Keep in mind that the ML-estimated volume per atom of ScCoC2 is 10.41 Å³.

Keep in mind that the ML-estimated coefficient of thermal conductivity of CsMn2AgBi2 is 0.91 W/(m K).

Keep in mind that the ML-estimated coefficient of thermal conductivity of AlAs0.63Sb0.37 is 17.3 W/(m K).

Keep in mind that the ML-estimated band gap of Na0.09SbAu2.91S3 is 1.90 eV.

Keep in mind that the ML-estimated refractive index of NH4NiF3 is 1.52.

Keep in mind that the ML-estimated band gap of KSr3NbO6 is 4.22 eV.

Keep in mind that the ML-estimated coefficient of thermal conductivity of Ni3CrSe6 is 0.73 W/(m K).

Keep in mind that the ML-estimated workfunction of Nd0.13La0.87 is 3.1 electronvolts.

Keep in mind that the ML-estimated band gap of Eu3Tb4S9 is 1.67 eV.

Keep in mind that the ML-estimated band gap of Zn4Ta6ON12 is 2.06 eV.

Keep in mind that the ML-estimated band gap of Eu3As4S9 is 1.34 eV.

Keep in mind that the ML-estimated coefficient of thermal conductivity of Zn6SiO8 is 3.77 W/(m K).

Keep in mind that the ML-estimated band gap of K2SiBO4 is 6.43 eV.

Keep in mind that the ML-estimated volume per atom of FeSiF6 is 11.85 Å³.

Keep in mind that the ML-estimated lattice constant c of DyFeIr4 (P6/mmm) is 3.904 angstroms.

Keep in mind that the ML-estimated band gap of Ge0.8Mn0.2O2 is 2.79 eV.